* Pd2IrTe2 (space group Ibam): ML-r2SCAN ρλ 23.2 ×10⁻¹⁶ Ω m²
* SrPt₄In₆ (space group I4̄2m, No. 121): ML-r2SCAN ρλ 30.2 ×10⁻¹⁶ Ω m²
* CuIn₃Si (space group C2/m, No. 12): ML-r2SCAN ρλ 14.2 ×10⁻¹⁶ Ω m²
* HfRu₄Zn₂Ge (space group P4/mmm, No. 123): ML-r2SCAN ρλ 10.0 ×10⁻¹⁶ Ω m²
* Ca5Ag2Pt (space group I4/mcm): ML-r2SCAN ρλ 25.1 ×10⁻¹⁶ Ω m²
* Sc₃Ir₂NAl₃ (space group P6̄2m, No. 189): ML-r2SCAN ρλ 16.0 ×10⁻¹⁶ Ω m²
* Zr3Ru3GeP2 (space group P-62m): ML-r2SCAN ρλ 16.6 ×10⁻¹⁶ Ω m²
* TaMgP₂ (space group Pnma, No. 62): ML-r2SCAN ρλ 30.0 ×10⁻¹⁶ Ω m²